Surrogate-model predictions

- Pm-3m YPd3(100) on P63/mmc Zn(0001): ML-r2SCAN+rVV10 interfacial work of separation 3 J/m²
- Cmcm ZrGe2(010) on F-43m InP(110): ML-r2SCAN+rVV10 (remark: this method failed a lab check: work of separation) interfacial work of separation 1.5 J/m²